Neural-network predictions for possibly hypothetical materials:

At the ML-r²SCAN level, Al6Ca4S12Se [I-43m] shows a vib. free energy (600 K) of -109 meV atom⁻¹.

At the ML-r²SCAN level, KNbB2O6 [Cmc21] shows a vib. free energy (600 K) of -8 meV atom⁻¹.

According to ML-r²SCAN+rVV10, AlSe2 (aluminum selenide) [P-3m1] has a vib. free energy (600 K) of -155 meV atom⁻¹.

At the ML-r²SCAN+U level, Ca2Ni2O7 (calcium nickel oxide) [C2/m] shows a vib. free energy (600 K) of -52 meV atom⁻¹.

At the ML-r²SCAN level, CsLi2BiTe3 [Pnma] shows a vib. free energy (600 K) of -228 meV atom⁻¹.

At the ML-r²SCAN level, Mn5Si3 (manganese silicide) [P6_3/mcm] shows a vib. free energy (600 K) of -88 meV atom⁻¹.

According to ML-r²SCAN, β-zirconium molybdate has a vib. free energy (600 K) of -36 meV atom⁻¹.

According to ML-r²SCAN, InTcF6 (indium technetium fluoride) [P-31c] has a vib. free energy (600 K) of -96 meV atom⁻¹.

According to ML-r²SCAN, Na3Li2Ag3O4 (sodium lithium silver oxide) [C2/c] has a vib. free energy (600 K) of -95 meV atom⁻¹.

According to ML-r²SCAN, MgNa2SiSe4 [I-4] has a vib. free energy (600 K) of -168 meV atom⁻¹.

According to ML-r²SCAN+U, WMnLaSrO6 [I-4] has a vib. free energy (600 K) of -82 meV atom⁻¹.

At the ML-r²SCAN+rVV10 level, KLaS2 (potassium lanthanum sulfide) [R-3m] shows a vib. free energy (600 K) of -164 meV atom⁻¹.